# Output of a DFT surrogate for materials that may not exist (not simulated directly)

When the point defect V_O^0 in ScCoCu2O5 (space group Cmce, #64) (in the oxygen-rich limit) is calculated with ML-r2SCAN+U, the formation enthalpy is 2.4 eV.
We ran ML-r2SCAN on the point defect V_Y^0 in Al2Nb2YLaO11 (space group P-1, #2) (in the yttrium-rich limit) and found that its formation enthalpy is 14.1 eV.
When the point defect V_P^0 in TiSiP (space group C2/m, #12) (in the phosphorus-rich limit) is calculated with ML-r2SCAN, the formation enthalpy is 2.1 eV.
When the point defect V_Ag^0 in AgH2C5O4 (space group P-1, #2) (in the silver-rich limit) is calculated with ML-r2SCAN, the formation enthalpy is 1.4 eV.